Estimates, from a fitted model

# ML-estimated lattice parameter a [Å]; ML-estimated enthalpy of formation [eV atom⁻¹]; ML-estimated Debye temperature [K]
EuIr2 (Fd-3m) | 7.56 -0.58 215
Nd0.9Gd0.1MnPO (P4/nmm) | 4.001 -2.12 299
As4Be3K2Sn (P-3m1) | 4.129 -0.40 303
Er2Bi0.2Sb0.8O2 (I4/mmm) | 3.986 -2.82 227
Co0.96V0.04 (Fm-3m) | 5.192 0.01 455
Er4CoTe (F-43m) | 10.27 -0.66 197
WO2.82F0.18 (Pm-3m) | 5.545 -2.21 386
SmClTe (P4/nmm) | 4.446 -2.06 231
CaCuCd (P-62m) | 7.34 -0.22 244
ErBrO (P4/nmm) | 3.797 -3.28 232
Nd4GaCd (F-43m) | 9.47 -0.36 182
Tl6TeSe12 (R-3) | 9.50 -0.19 134
La2NiS5Sr (I4/mcm) | 7.73 -2.00 284
K8Ta6O19 (I4/m) | 5.741 -2.82 343
Sr2PI (R-3m) | 4.495 -1.63 217
NbSi (I4_1/amd) | 5.156 -0.63 524
KBiNi6 (R-3) | 5.664 -0.03 246
Tm(FeSi3)4 (Im-3) | 7.48 -0.35 657
Cs4Cd3SrF12 (R-3m) | 5.137 -2.96 250
ZrNb2Ga4 (I4/mmm) | 6.222 -0.50 415
YbGe2Rh2 (I4/mmm) | 4.108 -0.87 273
Al3Sc0.37Hf0.63 (Pm-3m) | 4.076 -0.44 496
K0.95Cs0.05Cl (Fm-3m) | 6.69 -2.27 219
BaCo2Sb2O8 (P-3) | 5.167 -1.86 348